{"formula": "orthorhombic FeCa2N2(201) slab", "sg": "Pnma, no. 62", "xc": "ML-r²SCAN", "E_surf [J/m^2]": 1.01}